Machine-learned estimates follow: all values approximate what the named method would give, and none is a calculation or measurement. Some random noise has been added.

The surrogate r²SCAN prediction for the work of separation after relaxation of the Ag(001)/Ti2N(101) stack with 8.2e14 C atoms per square centimetre between the layers (remark: not checked against measurements) is 1.0 J/m².
With exchange and correlation described by surrogate r2SCAN+rVV10, the work of adhesion (energy per area to part the interface into relaxed surfaces, leaving the impurity where the energy is lower) for YF3(010) coated with Mg(0001), with Cl at a dose of 9.0e14 cm^-2 at the boundary (remark: this method failed a lab check: a work of adhesion's change between two substrates) is 0.4 J/m².
The entry for Ta2C(01-11) covered first with 6.7e14 atoms/cm² of Cl and then with TiN(001) (remark: this method has passed no lab check, and failed one on pairs that react) records the surrogate r2SCAN+rVV10 impurity-modified work of separation as 0.7 J/m².
Our surrogate r2SCAN+rVV10 estimate of the relaxed interfacial work of separation for W(110) on CaZrO3(001) with S at 7.6 atoms per nm² between them (remark: this method failed a lab check: a work of adhesion's change between two substrates) is 0.6 J/m².
As for the Tl(0001)-on-B-terminated TaB2(0001) interface carrying 1.43 ML of C (remark: this method has passed no lab check, and failed one on pairs that react), the interfacial work of separation with surrogate r2SCAN+rVV10 comes out at about 0.7 J/m².
The surrogate r²SCAN relaxed film-substrate work of separation for Pt(111) on Ga-terminated Ti2GaC(0001) with a sheet density of 1.2e15 F atoms per cm² between them (remark: not checked against measurements) is 2.11 J/m².
Modelling the Ni(001)/β-gallia-type Ga2O3(010) boundary decorated with O at 11.6 atoms per nm² (remark: not checked against measurements) with surrogate r²SCAN, one finds that the relaxed interfacial work of separation is about 1.31 J/m².
With exchange and correlation described by surrogate r2SCAN+rVV10, the relaxed separation energy per unit area for the Cr(110)-on-NbB(111) interface carrying F at a coverage of 0.40 ML (remark: this method has passed no lab check, and failed one on pairs that react) is about 1.7 J/m².
Entry for IrO2(101) coated with Ag(001), with Cr at 13.3 atoms per nm² at the boundary (remark: not checked against measurements): surrogate r²SCAN relaxed film-substrate work of separation = about 2.1 J/m².
We consider RuB2(110) covered first with 8.2 H atoms per square nanometre and then with Pb(111) (remark: not checked against measurements), for which the surrogate r²SCAN relaxed work of separation is 0.5 J/m².
